Estimates, from a fitted model

# ML-estimated band gap [eV]; ML-estimated bulk modulus B [GPa]; ML-estimated formation energy [eV atom⁻¹]
Sr$_3$Nd$_2$As$_4$O$_{16}$: 4.9 93 -2.63
K0.8Ag14.2P4S16Cl3: 2.5 38.3 -0.39
BN$_{0.95}$As$_{0.05}$: 4.9 206 -1.25
SnSb4Se7: 0.74 40.4 -0.30
Fe$_2$Li$_4$Si$_4$O$_{13}$: 3.0 98 -2.67
GaRbO$_2$: 4.9 74 -2.14
Ba$_{0.7}$Ca$_{0.3}$WO$_4$: 4.4 69 -2.79
Zr$_{0.6}$Ti$_{0.4}$SnSe$_3$: 0.79 32.1 -1.00
BeCr2Se4: 1.2 77 -0.79
PdO$_4$S$_2$I$_2$: 1.7 13.4 -0.78
cobalt phosphoselenide (Pbca): 0.38 144 -0.50
Cu2Al2GeS6: 2.5 64 -0.86
Ni$_2$DyO$_5$: 0.60 175 -1.93
Li$_2$BaSiS$_4$: 4.2 44.6 -1.64
MnCo2Ru4O11: 0.64 214 -1.31
ZrAg$_2$Ba$_2$S$_5$: 1.7 55 -1.59
Zr$_2$Y$_2$S$_2$O$_5$: 3.3 134 -3.45
Mg$_2$AsH$_7$O$_8$: 5.6 48.1 -1.61
Ca$_2$AsInO$_6$: 4.2 152 -2.51
AlP$_{0.9}$As$_{0.1}$: 2.3 87 -0.80
Y2SiGeO7: 6.2 154 -3.28
La2YVO6: 1.7 142 -3.55
In$_{0.11}$Ga$_{0.89}$As$_{0.8}$P$_{0.2}$: 1.6 75 -0.42
GdNaBaS$_3$: 3.5 46.6 -2.17
CeMg$_2$H$_7$Pd: 1.4 61 -0.47
SrSiAg2Se4: 1.6 44.6 -0.85
Tb$_{0.99}$Er$_{0.01}$Cu$_3$Te$_3$: 0.35 54 -0.67
KLa$_{0.85}$Ce$_{0.15}$O$_2$: 4.4 67 -2.96
FeP$_{0.85}$Zr$_{0.15}$Se$_3$: 1.1 33.1 -0.42
VMnY$_2$O$_6$: 1.2 165 -3.16
Bi2.4P0.6BTeO9: 3.1 69 -1.70
MnSr$_2$O$_3$: 2.7 101 -2.74